# Learned estimates of DFT results for possibly hypothetical materials (not first-principles results)

Compound; Space group; Case; Method; Remark; Result
Sr2CuGaO3S; P4/nmm, No. 129; H interstitial, optimal growth conditions for forming the defect; ML-r2SCAN with HSE06 band edges; further charges may be stable; formation energy (EF = Eg/2) 1.89 eV
junction between Al0.9375In0.0625As and Ga0.0625In0.9375P on AlP0.5625Sb0.4375(001); -; -; ML-HSE06+SOC; this method failed a lab check; valence band step from In0.9375Ga0.0625P to In0.0625Al0.9375As -0.05 eV